Surrogate-model predictions

GeO2, Co_i, q = +1, α-quartz
functional: ML-estimated HSE06
kinetic barrier to long-range diffusion: 0.28 eV

silicon, 1NN complex of the Cl interstitial with a single Mn interstitial
functional: ML-predicted HSE06
remark: shallow levels aren't counted
(+2/+1) level measured from the valence band maximum: 0.51 eV

β-Si3N4, barium atom occupying a silicon site paired with germanium at a silicon site
functional: estimated HSE06
binding energy evaluated at the conduction band's bottom: -2.03 eV

monoclinic HfO2, nearest-neighbor pair of Si in place of one Hf atom and O on the Hf site
functional: ML-predicted HSE06
binding energy (positive if they attract) (O_Hf(-3) + Si_Hf(0) → O_Hf–Si_Hf(-3)): 0.99 eV

4H-SiC [P63mc], B_C-Mg_Si complex
functional: surrogate HSE06
remark: shallow levels aren't counted
depth of the +2/+1 level below the CBM: 3.03 eV

alpha-Al2O3, P substituting for Al with an extra O atom between lattice sites as its nearest neighbour
functional: ML-estimated HSE06
energy gain upon P_Al(0) + O_i(-2) → P_Al–O_i(-2): 1.5 eV

monoclinic ZrO2, nearest-neighbour configuration of the Si_Zr substitutional defect and a single In atom replacing Zr
functional: ML-HSE06
binding energy (positive if they attract) (In_Zr(-1) + Si_Zr(+1) → In_Zr–Si_Zr(0)): 0.6 eV

hexagonal GaN, La_Ga-O_N pair
functional: estimated HSE06
binding energy (positive if they attract) (Fermi level at the valence band's top): 0.37 eV

wurtzite AlN, nearest-neighbor pair of a hydrogen interstitial and sodium on the aluminum site
functional: ML-estimated HSE06
binding energy (positive if they attract) (Na_Al(-2) + H_i(-1) → Na_Al–H_i(-3)): -0.74 eV

alpha-quartz SiO2 [P3221], single Cu interstitial and Re at a site normally held by Si on neighbouring sites
functional: surrogate HSE06
binding energy for Re_Si(0) + Cu_i(-1) → Re_Si–Cu_i(-1): 1.58 eV

wurtzite ZnO, S_O-K_i complex
functional: ML-predicted HSE06
binding energy (positive if they attract) (between neutral defects): 0.09 eV

bulk 2H-WSe2, Ni on interstitial sites in the +1 charge state
functional: ML-predicted r2SCAN
kinetic barrier to long-range diffusion: 0.78 eV